Throughout this document, values are a machine-learned model's estimates of what the named functional would produce, not calculations or measurements. Some random noise has been added.

Modelling a pair of adjacent defects in rutile SnO2 comprising one Sc atom in an interstitial position and an extra Mn atom between lattice sites (remark: all defects neutral) with estimated HSE06, one finds that the pair binding energy is -0.3 eV.
Estimated HSE06 defect-defect binding energy for an extra Cr atom between lattice sites adjacent to a single Co interstitial in ZnTe (F-43m) (remark: all defects neutral): about 2.2 eV.
System: zinc-blende BAs containing one Na atom in an interstitial position and one Te atom in place of a host As atom as nearest neighbours; functional: estimated HSE06; neutral-state binding energy: 0.5 eV.
[estimated HSE06] The pair stabilization energy (energy saved by combining two neutral defects into a neutral complex) for the Ti interstitial as a nearest neighbour of an extra Ru atom between lattice sites in wurtzite BeO is 0.2 eV.
The complex binding energy (sum of the two neutral formation energies minus that of the neutral pair) for one Zn atom adsorbed on the sheet adjacent to a single Si atom replacing Mo in monolayer MoSe2, according to estimated HSE06, is 2.4 eV.
This section concerns the S adatom immediately neighbouring an adsorbed Ru atom in monolayer WS2 (remark: all defects neutral), whose binding energy in estimated HSE06 is about 2.8 eV.
At the estimated HSE06 level, the neutral-pair binding energy (positive when the pair is more stable than its separate neutral parts) for a vacancy left by a missing Be atom directly beside substitutional Te on the O site in wurtzite BeO is about 6.35 eV.
If estimated HSE06 is used for Si occupying one Se site and the Bi-on-Se substitution on neighbouring sites in bulk 2H-WSe2 (remark: all defects neutral), the resulting pair binding energy is -0.1 eV.
Method: estimated HSE06; property: defect-pair binding energy (all species neutral, positive for attraction); structure: interstitial S as a nearest neighbour of the La_Zr substitutional defect in ZrO2 (P21/c); value: 1.5 eV.
The table lists the estimated HSE06 binding energy (separated minus paired, all defects neutral) for a pair of adjacent defects in La2O3 (P-3m1) comprising one Bi atom in place of a host La atom and Au at a site normally held by La as 3.1 eV.
In the case of a defect pair in hafnon, HfSiO4 with the In_Hf substitutional defect next to a single Sc interstitial, the defect binding energy (pair and separate parts all uncharged, positive means bound) from estimated HSE06 is about 7.2 eV.
Within the estimated HSE06 approximation, the neutral-state binding energy for the O_i defect paired with B at a site normally held by Mo at nearest-neighbour distance in bulk 2H-MoS2 takes the value 0.7 eV.
Estimated HSE06 neutral complex binding energy for substitutional C on the P site as a nearest neighbour of the O_i defect in GaP: about 0.3 eV.
For a system consisting of Te occupying one O site and an extra Al atom between lattice sites on neighbouring sites in monoclinic ZrO2 (remark: all defects neutral), the estimated HSE06 binding energy is -0.41 eV.
